{"compound": "W7MoSe16", "space_group": "P-6m2", "system": "Nb on Mo's site", "method": "ML-r²SCAN+rVV10 with HSE06 band edges", "remark": "further charges may be stable", "transition level above valence band (0/-1) [eV]": 0.09}
{"compound": "65.8SiO2·19.5B2O3·14.8Al2O3 glass", "method": "ML-r²SCAN+rVV10", "remark": "a learned potential made the glass", "density [g/cm³]": 2.20}
{"compound": "Cs2LaN4Re", "space_group": "No. 20", "method": "ML-DFT (r2SCAN)", "electronic permittivity by r2SCAN": 4.69}
{"compound": "ScO(OH)", "space_group": "R-3m", "method": "ML-PBEsol+U", "remark": "without LO-TO splitting", "top optical phonon [cm-1]": 2970}
{"compound": "a-LaScO3/gallium nitride stack", "method": "ML-r²SCAN with hybrid band edges", "remark": "a learned potential made the glass; this method failed a lab check", "electron barrier [eV]": 1.73}
{"compound": "Ca2F3PSn (10-10) surface", "space_group": "No. 186", "system": "from the bulk band edges", "method": "ML-DFT (r2SCAN)", "ionization energy [eV]": 3.74}
{"compound": "InxAl1−xAs (x = 0.0625)–AlAs1−xSbx (x = 0.6875) heterointerface on InP(001)", "method": "ML-HSE06 + SOC", "remark": "this method failed a lab check", "electron barrier from the first layer into the second [eV]": 0.26}
{"compound": "MnSc4Se7", "space_group": "No. 8", "system": "Se vacancy (V_Se)", "method": "an ML model of the study of a defect (r²SCAN+rVV10, against HSE06's band edges)", "remark": "further charges may be stable", "defect's formation energy in mid-gap, under the growth that favours it [eV]": 1.28}
{"compound": "In0.375Al0.4375Ga0.1875As–In0.8125Ga0.1875As0.4375P0.5625 heterointerface on Si0.25Ge0.75(001)", "method": "ML-HSE06 + SOC", "remark": "this method failed a lab check", "hole barrier from the first layer into the second [eV]": -0.04}
{"compound": "CaTi2Rh3", "space_group": "P4/mmm", "system": "(113) surface", "method": "ML-DFT (r2SCAN)", "surface energy [J/m2]": 1.65}
{"compound": "Pm-3m NdHg(110) on P4mm BaTiO3(100)", "method": "ML-r²SCAN+rVV10", "remark": "this method failed a lab check", "work of separation [J/m²]": 2.26}
{"compound": "Pd in Ru at 600 K", "method": "ML-DFT (r2SCAN)", "free energy of segregation to grain boundaries [eV]": -0.38}
{"compound": "Lu5O12Ru2 (001) surface", "space_group": "No. 12", "system": "from the bulk band edges", "method": "ML-DFT (r2SCAN)", "ionization energy [eV]": 5.82}
{"compound": "CrGa5 (21-31) surface", "space_group": "No. 191", "method": "ML-r²SCAN+rVV10", "work function [eV]": 4.30}
{"compound": "44.9La2O3·55.1SiO2 glass", "method": "ML-r²SCAN with HSE06's shift", "remark": "a learned potential made the glass; this method failed a lab check", "estimated Tauc gap [eV]": 5.88}
{"compound": "LaFeSbO6", "space_group": "P-31c", "method": "ML-hybrid DFT (HSE06)", "estimated band gap [eV]": 1.38}